Neural-network predictions for real and hypothetical materials

ML-r2SCAN run on a-Si17Ti16.3O66.7 (remark: a learned potential made the glass) finished: formation energy = -2.9 eV/atom
ML-r2SCAN run on amorphous Al63Ga26Mg11 oxynitride with 12% N (remark: a learned potential made the glass) finished: formation energy = -2.6 eV/atom
ML-r²SCAN+D3 run on a-SiAsTeSe (atomic ratio Si:As:Te:Se = 7:12:67:14) (remark: a learned potential made the glass) finished: formation energy = 0.1 eV/atom
ML-r2SCAN run on a-Si24.6Mg10.8Sc1.9O62.8 (remark: a learned potential made the glass) finished: formation energy = -3.0 eV/atom
ML-r2SCAN run on a-Si23.4Sr14.9O61.7 (remark: a learned potential made the glass) finished: formation energy = -3.1 eV/atom
ML-r2SCAN run on amorphous Al50Sb50 oxynitride with 27% N (remark: a learned potential made the glass) finished: formation energy = -1.9 eV/atom
ML-r²SCAN+D3 run on a-GeSiSe (atomic ratio Ge:Si:Se = 6:13:81) (remark: a learned potential made the glass) finished: formation energy = -0.2 eV/atom
ML-r²SCAN+D3 run on amorphous Sb20Si5S75 (remark: a learned potential made the glass) finished: formation energy = -0.1 eV/atom
ML-r2SCAN run on a-Al22.9Y7.5Sc6.7Si2.4O60.5 (remark: a learned potential made the glass) finished: formation energy = -3.3 eV/atom
ML-r2SCAN run on amorphous Si70Sc17Mg7Al6 oxynitride with 23% N (remark: a learned potential made the glass) finished: formation energy = -2.6 eV/atom
ML-r2SCAN run on a-Si24.9Sc11.9Y1.5O45.7N16.1 (remark: a learned potential made the glass) finished: formation energy = -2.6 eV/atom
ML-r2SCAN run on a-Mg29.8Si12.8Ta3.2O35.8N18.4 (remark: a learned potential made the glass) finished: formation energy = -2.2 eV/atom